Machine-learning estimates, not calculations

cubic calcium (100)/hexagonal Ta₂GaC (0001) | ML-predicted r²SCAN+rVV10 | work of separation 2.25 J/m²
cubic FeCo (110)/tetragonal tungsten disilicide (110) | ML-predicted r²SCAN+rVV10 | work of separation 4.48 J/m²
cubic LaMg (100)/tetragonal zirconium silicon selenide (001) | ML-predicted r²SCAN+rVV10 | work of separation 1.6 J/m²
R-3m KNdS2(0001) on Fm-3m ZrO2(111) | ML-predicted r²SCAN+rVV10 | work of separation 0.24 J/m²
La(001) on TiO2-ended BaTiO3(001) (cubic perovskite structure) | ML-predicted r²SCAN+rVV10 (remark: this method failed a lab check: a work of adhesion's change between two substrates) | work of separation 2.54 J/m²
B32 LiGa (111)/cubic hafnium nitride (100) | ML-predicted r²SCAN+rVV10 | work of separation 1.31 J/m²
body-centered cubic tungsten (110)/hexagonal sodium antimonide (0001) | ML-predicted r²SCAN+rVV10 (remark: this method failed a lab check: work of separation) | work of separation 1.12 J/m²
orthorhombic zirconium digermanide (010)/hexagonal tungsten carbide (101̄0) | ML-predicted r²SCAN+rVV10 | work of separation 3.61 J/m²
P63/mmc La(0001) on P-6m2 MoP(10-11) | ML-predicted r²SCAN+rVV10 | work of separation 3.12 J/m²
WC-type zirconium monotelluride (101̄0)/NaCl-type thorium monophosphide (100) | ML-predicted r²SCAN+rVV10 | work of separation 0.78 J/m²
orthorhombic germanium selenide (001)/orthorhombic perovskite gadolinium orthogallate (001) | ML-predicted r²SCAN+rVV10 | work of separation 0.62 J/m²
titanium (0001)/iridium oxide (110) stack | ML-predicted r²SCAN+rVV10 (remark: this method has passed no lab check, and failed one on pairs that react) | work of separation 6.88 J/m²